# Estimates from a network trained on simulations for materials that may not exist (not calculations)

At the ML-r2SCAN level, NpIn2Cl3F3 [Amm2] shows a hole effective mass of 1.07 m_e.
According to ML-r2SCAN+rVV10, GaK2As2 [P21/c] has a hole effective mass of 1.87 m_e.
According to ML-r2SCAN, AlCa2SbO6 [R-3] has a hole effective mass of 1.86 m_e.
According to ML-r2SCAN+rVV10, C9H16Cu10O [P-1] has a hole effective mass of 3.3 m_e.
According to ML-r2SCAN, KNi2H3 [Cmcm] has a hole effective mass of 1.23 m_e.
At the ML-r2SCAN+rVV10 level, C7H5SeO5Sr [P-1] shows a hole effective mass of 6.5 m_e.
At the ML-r2SCAN+rVV10 level, C32H28Br2CuN4 [P-1] shows a hole effective mass of 16.4 m_e.
According to ML-r2SCAN+rVV10, Mg8Ca4Rb7CsTe16 [C2/m] has a hole effective mass of 1.25 m_e.
According to ML-r2SCAN, TcFr2F6 [P-3m1] has a hole effective mass of 47 m_e.
At the ML-r2SCAN+rVV10 level, ordered GaSb0.125P0.875 [F-43m] shows a hole effective mass of 0.36 m_e.
At the ML-r2SCAN level, AuKH2 [R-3m] shows a hole effective mass of 1.13 m_e.
At the ML-r2SCAN level, Ta4Ca5O15 [P-3m1] shows a hole effective mass of 2.96 m_e.
At the ML-r2SCAN+rVV10 level, Hf2Ba3O7 [I4/mmm] shows a hole effective mass of 2.79 m_e.
According to ML-r2SCAN, Cd3LaAs3 [Imma] has a hole effective mass of 0.38 m_e.
At the ML-r2SCAN+rVV10 level, Be3CdTe4 [P-43m] shows a hole effective mass of 0.50 m_e.
At the ML-r2SCAN+rVV10 level, BP3N6 [P3m1] shows a hole effective mass of 1.58 m_e.
According to ML-r2SCAN+U, MnS2O5 [R-3m] has a hole effective mass of 5.2 m_e.
At the ML-r2SCAN+rVV10 level, C13H13BrN2O5 [P21] shows a hole effective mass of 9.8 m_e.
At the ML-r2SCAN level, AlAg3O4 [P-1] shows a hole effective mass of 1.92 m_e.
According to ML-r2SCAN+rVV10, CsAlCl4 (caesium tetrachloroaluminate) [Pnma] has a hole effective mass of 5.8 m_e.
According to ML-r2SCAN, AcFrO2 [P63/mmc] has a hole effective mass of 2.11 m_e.
At the ML-r2SCAN level, GaBiRa2O6 [R-3m] shows a hole effective mass of 2.93 m_e.
At the ML-r2SCAN level, ScLi2AsSe4 [P2/m] shows a hole effective mass of 0.47 m_e.
At the ML-r2SCAN+U level, OsFe5SrO11 [P-3m1] shows a hole effective mass of 3.3 m_e.